crystal	functional	ρ_mass [g/cm3]
a-Ge₀.₅₃Al₀.₂₇La₀.₂O₁.₇₆₅	an ML model of a learned potential	4.06
amorphous Si64La27Al9 oxide	an ML model of a learned potential	3.46
a-Ga₀.₂₁Ge₀.₀₇As₀.₂₉Se₀.₁₅S₀.₂₈	an ML model of a learned potential	4.03
(SiO2)0.883(Y2O3)0.078(La2O3)0.039 glass	an ML model of a learned potential	2.87
a-Ge₀.₁₈As₀.₀₆S₀.₇₆	an ML model of a learned potential	2.35
a-Si₀.₂₂Sb₀.₄₃Se₀.₃₅	an ML model of a learned potential	4.60
a-Si₀.₃₅Te₀.₀₅Se₀.₆	an ML model of a learned potential	3.08
a-SiScOxNy (Si:Sc = 50:50, O:N = 86:14)	an ML model of a learned potential	3.11